These calculated values have been blurred a little, so none is exact

alpha-Al2O3 in R-3c, Ge on Al's site next to a vacancy of O
functional: approximate HSE
remark: Ge_Al–v_O(-3) can rearrange into a lower defect; Ge_Al–v_O can rearrange into a lower defect; some electrons of Ge_Al(-3) may be the host's own
complex binding energy (> 0 is attractive) for Ge_Al′′′ + V_O× -> (Ge_Al-V_O)′′′: 3.44 eV

polar orthorhombic HfO2 in Pca2_1, (La_Hf–Ta_Hf) defect complex
functional: approximate HSE
remark: some electrons of La_Hf–Ta_Hf(-5) may be the host's own; La_Hf–Ta_Hf(-5) may not be converged; some electrons of Ta_Hf(-4) may be the host's own
complex binding energy (> 0 is attractive) for La_Hf′ + Ta_Hf′′′′ -> (La_Hf-Ta_Hf)′′′′′: 0.08 eV